Approximate values: calculated results with some random noise added.

For substitutional Zn on the Ge site at the GaAs/Ge(110) interface (sheet concentration of 1.46×10¹⁴ atoms/cm²), we find the approximate DFT (r2SCAN) impurity energy at the interface relative to the Ge interior to be -0.14 eV.
For reference, the approximate DFT (r2SCAN) impurity energy at the interface relative to the Ge interior for B in place of Ge or Si at the interface of Ge on Si(111) (1.95×10¹⁴ per cm²) is about 0.07 eV.
Entry for C in place of As or P at the interface of In0.5Ga0.5P on GaAs(001) (0.78×10¹⁴ per cm²): approximate DFT (r2SCAN) interface segregation energy with respect to a bulk-like site in GaAs = 0.1 eV.
Applied to Fe in place of Al or Ga at the interface of AlAs on GaAs(001) (1.56×10¹⁴ per cm²), approximate hybrid DFT (HSE06) gives the interface segregation energy with respect to a bulk-like site in GaAs as 0.0 eV.
If approximate DFT (r2SCAN) is used for Sb_Ge or Sb_Si at the Ge/Si(001) interface (sheet concentration of 1.69×10¹⁴ atoms/cm²), the resulting impurity energy at the interface relative to the Ge interior is -0.16 eV.
If you need the interface segregation energy with respect to a bulk-like site in AlAs for Bi replacing As at the interface between AlAs and the GaAs(001) substrate (sheet concentration of 1.56×10¹⁴ atoms/cm²), approximate DFT (r2SCAN) gives -0.41 eV.
